Learned estimates of DFT results for materials that may not exist

With ML-r²SCAN, we obtain for the Ge(111)–VSb2 interface an interfacial energy γ of 0.77 J/m2. With ML-r²SCAN, we obtain for the Cd2SeTe(110)–HfGe2 interface an interfacial energy γ of 0.31 J/m2. With ML-r²SCAN, we obtain for the Ga2AsP(110)–NiAs interface an interfacial energy γ of 0.93 J/m2. Calculations on the InGaAs2(110)–Ni2B interface with ML-r²SCAN yield an interfacial energy γ of 1.22 J/m2. With ML-r²SCAN, we obtain for the 3C-SiC(100)–Zr2Rh interface an interfacial energy γ of 1.15 J/m2. With ML-r²SCAN, we obtain for the AlAs(110)–Sm interface an interfacial energy γ of -2.25 J/m2. Calculations on the ZnO(0001)–TaGe2 interface with ML-r²SCAN yield an interfacial energy γ of 0.77 J/m2. Calculations on the BAs(001)–Zr6FeAl2 interface with ML-r²SCAN yield an interfacial energy γ of 0.03 J/m2. Calculations on Zr5Ge3 on AlN(0001) with ML-r²SCAN yield an interfacial energy γ of 2.15 J/m2. Calculations on the ZnS(110)–V3Pd interface with ML-r²SCAN yield an interfacial energy γ of 0.76 J/m2. Calculations on MgAu on CdS(10-10) with ML-r²SCAN yield an interfacial energy γ of -0.10 J/m2. Calculations on the 3C-SiC(100)–TiSb interface with ML-r²SCAN yield an interfacial energy γ of 1.87 J/m2. Calculations on ZrGe2 on InAs(110) with ML-r²SCAN yield an interfacial energy γ of 0.39 J/m2. Calculations on the H-terminated diamond(100)–MgCu2 interface with ML-r²SCAN yield an interfacial energy γ of 1.45 J/m2. With ML-r²SCAN, we obtain for the Ga2AsSb(001)–Y3Ge5 interface an interfacial energy γ of -0.05 J/m2. Calculations on the AlGaN2(000-1)–RhGe interface with ML-r²SCAN yield an interfacial energy γ of 2.13 J/m2. With ML-r²SCAN, we obtain for the AlN(0001)–Mg2Au interface an interfacial energy γ of 1.64 J/m2. With ML-r²SCAN, we obtain for the GaAs(110)–Be5Au interface an interfacial energy γ of 1.05 J/m2. Calculations on the AlGaAs2(001)–RhO2 interface with ML-r²SCAN yield an interfacial energy γ of -4.98 J/m2. Calculations on V3Pd on β-Ga2O3(100) with ML-r²SCAN yield an interfacial energy γ of -0.17 J/m2. Calculations on the CdTe(110)–Ni3Sn4 interface with ML-r²SCAN yield an interfacial energy γ of 0.81 J/m2. With ML-r²SCAN, we obtain for the diamond(110)–MnCoSi interface an interfacial energy γ of 4.90 J/m2. With ML-r²SCAN, we obtain for the GaSb(110)–HfRh interface an interfacial energy γ of 0.30 J/m2. Calculations on the BAs(110)–TiNi interface with ML-r²SCAN yield an interfacial energy γ of 0.36 J/m2. With ML-r²SCAN, we obtain for the In2AsP(110)–PdPb2 interface an interfacial energy γ of 0.57 J/m2. With ML-r²SCAN, we obtain for the AlGaSb2(110)–HfGe interface an interfacial energy γ of 0.98 J/m2. Calculations on YS on CdS(10-10) with ML-r²SCAN yield an interfacial energy γ of -0.99 J/m2. Calculations on the c-BN(001)–W2B interface with ML-r²SCAN yield an interfacial energy γ of 4.54 J/m2. Calculations on ErGa3 on β-Ga2O3(-201) with ML-r²SCAN yield an interfacial energy γ of -1.83 J/m2. Calculations on Re on InAlAs2(001) with ML-r²SCAN yield an interfacial energy γ of 1.50 J/m2. With ML-r²SCAN, we obtain for the Si(100)–Hf5Si3 interface, with B segregated at the interface an interfacial energy γ of 0.92 J/m2. Calculations on the GaN(000-1)–ZrSi interface with ML-r²SCAN yield an interfacial energy γ of 0.62 J/m2.